According to ML-HSE, NH4BPO4F [P213] has a high-frequency dielectric constant of 2.22.

According to ML-HSE, CaB30C4 [I422] has a high-frequency dielectric constant of 7.38.

At the ML-r²SCAN and r²SCAN+rVV10 level, monoclinic PtP₂Se₆ [#5] shows a high-frequency dielectric constant of 11.5.

According to ML-r²SCAN, monoclinic KYW₂O₈ (potassium yttrium tungstate) [#15] has a high-frequency dielectric constant of 4.02.

At the ML-r²SCANh level, trigonal ordered Mg₀.₂Cd₀.₈O [#156] shows a high-frequency dielectric constant of 4.62.

According to ML-r²SCAN, monoclinic Ba₆La₂Ga₄O₁₅ [#9] has a high-frequency dielectric constant of 3.82.

According to ML-r²SCAN, triclinic Li₂Ba₂Si₅O₁₃ [#2] has an electronic contribution to the dielectric constant from r2SCAN of 2.61.

At the ML-HSE level, tetragonal AuAl₇F₂₄ [#87] shows a high-frequency dielectric constant of 2.11.

At the ML-r²SCAN level, monoclinic CoSnF₆ [#9] shows a high-frequency dielectric constant of 2.37.

At the ML-r²SCAN level, triclinic Ga₄Hg₂Ge₁₂Sb₆Te₂₅ [#2] shows an electronic contribution to the dielectric constant from r2SCAN of 17.9.

At the ML-HSE level, orthorhombic AlCrO₃ [#62] shows a high-frequency dielectric constant of 4.18.

At the ML-r²SCAN level, BaSn3S4 [R-3m] shows an electronic contribution to the dielectric constant from r2SCAN of 12.0.

At the ML-r²SCAN and r²SCAN+rVV10 level, PbZrS3 [Pnma] shows a high-frequency dielectric constant of 8.4.

According to ML-r²SCAN, TbAs3O6 [Cm] has an electronic contribution to the dielectric constant from r2SCAN of 3.79.

At the ML-r²SCAN level, orthorhombic FrCuZrS₃ [#63] shows an electronic contribution to the dielectric constant from r2SCAN of 7.27.

At the ML-r²SCAN level, Na2SrV4O12 [P4/nbm] shows a high-frequency dielectric constant of 3.25.